Approximate values from a learned model for known or invented materials (not simulated directly)

HgFeSn5 [Imma] was studied in ML-r2SCAN meta-GGA, where its plasma frequency equals 3.52 eV.
cubic YLu [Pm-3m] was studied in ML-r2SCAN meta-GGA, where its plasma frequency equals 3.55 eV.
Within ML-r2SCAN meta-GGA, trigonal Ru2GaZnTiY [P-3] is found to have a plasma frequency of 2.95 eV.
hexagonal Cu3Co2Ga3Zn [P-6m2] was studied in ML-r2SCAN meta-GGA, where its plasma frequency equals 3.83 eV.
CaMgZn4Ni4Ge4 [P4mm] was studied in ML-r2SCAN meta-GGA, where its plasma energy in r2SCAN equals 4.71 eV.
Ba5Ca11Sc7Ni14 [Fddd] was studied in ML-r2SCAN meta-GGA, where its plasma frequency equals 1.66 eV.
Within ML-r2SCAN meta-GGA, Ba2MgIr2Ga [Ibam] is found to have a plasma frequency of 2.70 eV.
Within ML-r2SCAN meta-GGA, La2PdPt3As4 [P-4m2] is found to have a plasma frequency of 3.62 eV.
tetragonal PdIn5AlMg4La3 [P4/mmm] was studied in ML-r2SCAN meta-GGA, where its plasma frequency equals 3.69 eV.
trigonal Cu2W [P-3m1] was studied in ML-r2SCAN meta-GGA, where its plasma frequency equals 6.00 eV.
cubic ZnCo6Fe5 [P-43n] was studied in ML-r2SCAN meta-GGA, where its plasma frequency equals 5.91 eV.
Within ML-r2SCAN meta-GGA, orthorhombic AlGaZr2La [Cmmm] is found to have a plasma frequency of 3.10 eV.
CoHg4Te8 [C2/m] was studied in ML-r2SCAN+rVV10, where its plasma frequency equals 2.15 eV.
Within ML-r2SCAN meta-GGA, Na3LiZr24C8 [I4/mmm] is found to have a plasma frequency of 2.09 eV.
orthorhombic ZnNi6Ti5 [Immm] was studied in ML-r2SCAN meta-GGA, where its plasma frequency equals 2.86 eV.
Within ML-r2SCAN meta-GGA, ZrTaAl4 [P-6c2] is found to have a plasma frequency of 3.58 eV.
Within ML-r2SCAN meta-GGA, Ba6La6Au4CN [R-3m] is found to have a plasma frequency of 1.87 eV.
Within ML-r2SCAN+rVV10, tetragonal Ta2AuCuSe5 [P4/mmm] is found to have a plasma frequency of 2.45 eV.
Within ML-r2SCAN meta-GGA, tetragonal Ni7Al49Ta8 [P4/mbm] is found to have a plasma frequency of 2.33 eV.
Within ML-r2SCAN+rVV10, tetragonal Ba8PoBi5 [I-4] is found to have a plasma frequency of 1.28 eV.
orthorhombic NiTm2Si [Amm2] was studied in ML-r2SCAN meta-GGA, where its plasma frequency equals 2.99 eV.
cubic Ni5Mg5La6Ca4 [Pm-3m] was studied in ML-r2SCAN meta-GGA, where its plasma energy in r2SCAN equals 2.27 eV.
Within ML-r2SCAN meta-GGA, orthorhombic Zn4Sr3 [Immm] is found to have a plasma frequency of 4.05 eV.
tetragonal Au7ZnSr2K4 [I4/mmm] was studied in ML-r2SCAN meta-GGA, where its plasma frequency equals 3.56 eV.